Machine-learning estimates, not calculations

estimated r²SCAN+rVV10 run on Fm-3m Au(110) on Pnma Cr3C2(001) finished: separation work = 3.2 J/m2